Properties predicted by machine learning for known or invented materials (not first-principles results).

cubic ZnSc₂O₄ [#227], (100) surface plane / ML-r2SCAN+rVV10 / ionization potential: 5.75 eV